Calculated results with some random noise added

Crystal; Symmetry; System; Theory; Remark; Result
Al2O3; C2/m; Be migration by the interstitial mechanism, θ-phase, charge +2; approximate DFT-r2SCAN; -; migration barrier along [0 1 0] 0.63 eV
β-Ga2O3; C2/m; S on O's site next to interstitial O; approximate DFT-HSE06; -; transition level ε(0/2-) measured from the VBM 4.34 eV
rhombohedral lanthanum aluminium oxide; -; vacancy–vacancy defect pair (VLa–VO); approximate DFT-HSE06; -; transition level ε(2+/+) measured down from the CBM 4.72 eV
monoclinic zirconium(IV) oxide; P2₁/c, #14; carbon–vacancy defect pair (CO–VO); approximate DFT-HSE06; -; binding energy of the complex (positive if bound) for E_F at the CBM -0.06 eV
elemental silicon (Si); -; indium–silicon defect pair (In_Si–Siᵢ); approximate DFT-HSE06; -; binding energy of the complex (positive if bound) for E_F at midgap 1.1 eV
carborundum (SiC); F4̄3m, #216; zirconium hopping between interstitial positions, 3C, doubly positive; approximate DFT-r2SCAN; If the spin changes on the way, to 2 unpaired electrons, the barrier in r2SCAN could be as low as 1.84 eV; three-dimensional migration energy 1.79 eV
cubic Y2O3; Ia-3; Si on Y's site next to a vacancy of O; approximate DFT-HSE06; some electrons of Si_Y(-2) may be the host's own; binding energy of the complex (positive if bound) for (Si_Y–V_O)³⁻ from Si_Y²⁻ + V_O⁻ 1.63 eV
ordered Hf₀.₅Zr₀.₅O₂; Pc, #7; gallium–hydrogen defect pair (Ga_Hf–Hᵢ), atomically ordered alloy; approximate DFT-HSE06; -; binding energy of the complex (positive if bound) for (Ga_Hf–Hᵢ)²⁻ from Ga_Hf⁻ + Hᵢ⁻ 0.12 eV
hafnium(IV) oxide (HfO₂); Pca2₁, #29; potassium hopping between interstitial positions, polar orthorhombic, singly positive; approximate DFT-HSE06; -; migration barrier along [1 0 0] 1.7 eV
Cu2O; Pn-3m; vacancy of Cu next to a vacancy of O; approximate DFT-HSE06; the host may rearrange around v_Cu(0); binding energy of the complex (positive if bound) for neutral defects 0.04 eV
diamond (carbon); -; arsenic–arsenic defect pair (AsC–AsC); approximate DFT-HSE06; "As_C–As_C(-1) has rearranged away from the named sites; the host may rearrange around As_C–As_C(-1); As_C–As_C(-1) may not be converged"; binding energy of the complex (positive if bound) for E_F at the CBM 2.27 eV
CoSi2; Fm-3m; C migration by the interstitial mechanism, fluorite-type; approximate DFT-r2SCAN; "The final single points moved r2SCAN's barrier by -0.31 eV, so it depends on the k-points, or on which electronic state a run finds; In r2SCAN a form with the displaced host atom further from the guest, or the host further rearranged, lies up to 0.5 eV below the lowest compact form"; barrier to migration along, but not necessarily only along, [0 1 1] 0.93 eV
gallium monoarsenide (GaAs); -; copper–tin defect pair (CuGa–SnGa); approximate DFT-HSE06; -; binding energy of the complex (positive if bound) for (Cu_Ga–Sn_Ga)⁻ from Cu_Ga²⁻ + Sn_Ga⁺ 0.75 eV
zinc monoxide (ZnO); -; aluminum–hydrogen defect pair (Al_Zn–Hᵢ); approximate DFT-HSE06; at or just beyond a band edge in HSE06; transition level ε(2+/0) measured down from the CBM -0.32 eV
cadmium(II) telluride (CdTe); -; indium–phosphorus defect pair (InCd–PTe); approximate DFT-HSE06; -; binding energy of the complex (positive if bound) for E_F at midgap 0.33 eV
aluminium arsenide (AlAs); -; carbon–silicon defect pair (CAs–SiAl); approximate DFT-HSE06; -; binding energy of the complex (positive if bound) for neutral defects 2.25 eV
hexagonal boron nitride; -; aluminum–vacancy defect pair (AlB–VB); approximate DFT-HSE06; "Al_B–v_B(-2) has rearranged away from the named sites; Al_B–v_B(-3) has rearranged away from the named sites; Al_B–v_B(-3) may not be converged"; transition level ε(2-/3-) measured down from the CBM 0.98 eV
Y3Al5O12; Ia-3d; Sb migration by the interstitial mechanism, garnet, charge +5; approximate DFT-r2SCAN; In r2SCAN a form with the displaced host atom further from the guest, or the host further rearranged, lies up to 0.6 eV below the lowest compact form; three-dimensional migration energy 3.05 eV
indium gallium zinc oxide (InGaZnO₄); P2/m, #10; cobalt hopping between interstitial positions, ordered crystalline, doubly positive, unpaired electrons: 3; approximate DFT-HSE06; -; migration barrier along [0 1 0] 0.58 eV
magnesium monoxide (MgO); -; lithium–titanium defect pair (LiMg–TiMg); approximate DFT-HSE06; -; transition level ε(+/0) measured from the VBM 3.32 eV
indium monophosphide (InP); -; magnesium–phosphorus defect pair (MgIn–PIn); approximate DFT-HSE06; -; binding energy of the complex (positive if bound) for neutral defects 1.42 eV
gallium mononitride (GaN); -; indium hopping between interstitial positions, triply positive; approximate DFT-HSE06; In r2SCAN a form with the displaced host atom further from the guest, or the host further rearranged, lies up to 0.3 eV below the lowest compact form; E_m in the (0 0 1) plane 1.22 eV
tungsten(IV) sulfide (WS₂); P6₃/mmc, #194; argon hopping between interstitial positions, bulk 2H, net charge 0; approximate DFT-r2SCAN; r2SCAN's barrier changed by -0.38 eV from the smaller supercell to the larger, so it may not be converged in the cell's size; E_m in the (0 0 1) plane 1.39 eV
quartz (silicon(IV) oxide); P3₂21, #154; sulfur–potassium defect pair (S_O–Kᵢ); approximate DFT-HSE06; S_O–K_i(+1) is lower with its parts further apart; binding energy of the complex (positive if bound) for (S_O–Kᵢ)⁺ from S_O⁰ + Kᵢ⁺ -0.23 eV
gold (Au); -; hydrogen hopping between interstitial positions; approximate DFT-r2SCAN; -; three-dimensional migration energy 0.11 eV
TiO2; I41/amd; S migration by the vacancy mechanism, anatase, on O's site, paired with a vacancy of O, charge +2; approximate DFT-r2SCAN; -; three-dimensional migration energy 2.19 eV
bixbyite diindium trioxide; Ia3̄, #206; magnesium–fluorine defect pair (Mg_In–Fᵢ); approximate DFT-HSE06; Mg_In–F_i can rearrange into a lower defect; transition level ε(-/2-) measured from the VBM 1.51 eV
calcium difluoride (CaF₂); Fm3̄m, #225; vacancy–vacancy defect pair (VCa–VF); approximate DFT-HSE06; "the host may rearrange around v_Ca–v_F(+2); a lower state of v_Ca–v_F(+2) may be missing; the host may rearrange around v_Ca–v_F(+1)"; transition level ε(2+/+) measured from the VBM 0.69 eV
germanium (Ge); -; boron–nitrogen defect pair (BGe–NGe); approximate DFT-HSE06; -; binding energy of the complex (positive if bound) for (B_Ge–N_Ge)⁴⁻ from B_Ge⁻ + N_Ge⁻ + 2 e⁻ -0.77 eV
yttrium(III) fluoride (YF₃); Pnma, #62; zirconium hopping between interstitial positions, orthorhombic, doubly positive, unpaired electrons: 2; approximate DFT-r2SCAN; "If the spin changes on the way, to 0 unpaired electrons, the barrier in r2SCAN could be as low as 1.15 eV, or lower if opposite spins part; If the spin changes on the way, to 0 unpaired electrons, the barrier in HSE06 could be as low as 1.09 eV, or lower if opposite spins part"; migration barrier along [0 1 0] 1.61 eV
aluminium nitride (AlN); -; hafnium–silicon defect pair (HfAl–SiAl); approximate DFT-HSE06; -; transition level ε(0/-) measured from the VBM 4.89 eV
β-trisilicon tetranitride; -; germanium–hydrogen defect pair (Ge_Si–Hᵢ); approximate DFT-HSE06; -; binding energy of the complex (positive if bound) for (Ge_Si–Hᵢ)⁺ from Ge_Si⁰ + Hᵢ⁺ 0.24 eV